Machine-learned estimates follow: all values approximate what the named method would give, and none is a calculation or measurement. Some random noise has been added.

Checked the estimated r2SCAN separation energy per unit area (after relaxation, impurity kept on the side that minimizes the energy) for the Cu(111)-on-ZrO2-ended BaZrO3(001) (cubic perovskite structure) interface carrying F at a coverage of 0.55 ML (remark: not checked against measurements) and got about 1.1 J/m2.
The work of separation (relaxed, with the impurity staying on whichever surface gives the lower energy) for Cu(111) on TaN(11-20) (ε-TaN structure) with a sheet density of 1.0e15 F atoms per cm² between them (remark: not checked against measurements), according to estimated r2SCAN, is 0.50 J/m².
The predicted relaxed film-substrate work of separation for polar orthorhombic hafnia-type HfO2(100) coated with Rh(001), with Mg at 6.9 atoms per nm² at the boundary (remark: not checked against measurements), using estimated r2SCAN, is about 1.0 J/m2.
With estimated r2SCAN, the work of separation for an overlayer of Au(001) on HfO2(111) (baddeleyite structure) with 3.1e14 atoms/cm² of S at the buried interface (remark: not checked against measurements) is 0.2 J/m2.
With exchange and correlation described by estimated r2SCAN, the relaxed work of separation for CuAu(101) on TaC(001) (rock salt structure) with 12.6 atoms of S per square nanometre between them (remark: not checked against measurements) is 0.8 J/m².
Density functional theory with estimated r2SCAN puts the relaxed work of separation (cost per unit area of detaching the film, with the impurity on the more favourable face) for an interface holding an amount of N equivalent to 0.83 ML between W(110) and B-ended aluminium diboride-type ScB2(11-21) (remark: not checked against measurements) at 2.9 J/m2.
For reference, the estimated r2SCAN relaxed interfacial work of separation for a film of Pd(001) on rock salt-type NbN(001) with N at a coverage of 0.15 ML at the interface (remark: not checked against measurements) is 2.10 J/m².
